Q: What does ML-r2SCAN+U give for the (20-3) surface of Sr2V2BaO8 (C2/m) (from the bulk band edges)?
A: The ionization energy is 6.92 eV.

Q: What does ML-r²SCAN give for the (0001) surface of Cr₂O₃ (#148) (from the bulk band edges)?
A: The ionization energy is 5.00 eV.

Q: What does ML-r2SCAN+rVV10 give for the (100) surface of Ba₃As₄ (#43) (from the bulk band edges)?
A: The ionization energy is 3.41 eV.

Q: What does ML-r²SCAN give for the (101) surface of Bi₃AlO₆ (#1) (from the bulk band edges)?
A: The ionization energy is 5.58 eV.